Estimated by a model fitted to DFT

zinc-blende GaAs in F-43m, gallium on the arsenic site paired with magnesium replacing a gallium atom by ML-predicted HSE06 → pair binding energy at total charge 0 0.71 eV
In0.5Ga0.5As, with In and Ga in alternate (001) planes (the real alloy is mostly random), Sn on In's site next to Ti on Ga's site by surrogate HSE06 → complex binding energy for total charge +2 -0.27 eV
quartz-type GeO2, C on O's site next to S on O's site by ML-HSE06 → binding energy (positive if they attract) (C_O(+1) + S_O(0) → C_O–S_O(+1)) 1.85 eV
cubic Sc2O3 in Ia-3, Ta_Sc-Ni_i complex by ML-HSE06 → binding energy for Ta_Sc(-2) + Ni_i(0) → Ta_Sc–Ni_i(-2) 1 eV
anatase TiO2, Y_Ti substitutional defect adjacent to Sb at a site normally held by Ti by ML-estimated HSE06 → energy released by the reaction Sb_Ti(+1) + Y_Ti(-1) → Sb_Ti–Y_Ti(0) 0.06 eV
InGaZnO4 in P2/m, single Ti atom replacing In in the first coordination shell of the Ti_In substitutional defect, an ordered alloy by surrogate HSE06 → defect-pair binding energy for Ti_In(+1) + Ti_In(+1) → Ti_In–Ti_In(+2) -0.19 eV
antiferrodistortive SrTiO3, Ge in place of one Ti atom paired with Mg at a Ti site by surrogate HSE06 → binding energy (positive if they attract) (Ge_Ti(0) + Mg_Ti(0) → Ge_Ti–Mg_Ti(0)) 0.13 eV
α-Al2O3, nearest-neighbor pair of a Se atom occupying an O site and Be replacing an Al atom by surrogate HSE06 → fixed-charge binding energy (q = 0) 1.47 eV